* crystalline NbTi on amorphous ZrO2: ML-r²SCAN (remark: a learned potential made the glass) unrelaxed work of separation 4.21 J/m²
* PdSiSeS2 (C2/m), at 300 K: ML-r2SCAN+rVV10 isotopically pure lattice thermal conductivity 14.2 W/(m K)
* Sc₂Sn₂O₅ (100) (No. 31), from the bulk band edges: ML-HSE06 ionization potential 5.20 eV
* amorphous Si61B28Mg11 oxynitride with 28% N: ML-r²SCAN (remark: a learned potential made the glass) static dielectric constant 5.34